# Learned estimates of DFT results for real and hypothetical materials

triclinic Fe2MgO16P4Pd2 [#1] by ML-r²SCAN+U shifted to the HSE06 gap -> energy at which direct absorption first reaches 10 per micrometre 2.9 eV